Calculated results with some random noise added

With approximate HSE06, we obtain for a tin atom occupying a hafnium site next to substitutional zirconium on the hafnium sublattice in monoclinic HfO2 in P21/c a binding energy (Fermi level at the host's own trapped hole's level) of -0.38 eV.

Calculations on interstitially diffusing Ni with charge +2 in YF3 (orthorhombic, unpaired electrons: 2) with approximate r2SCAN yield a migration energy (along [0 1 0]) of 2.44 eV.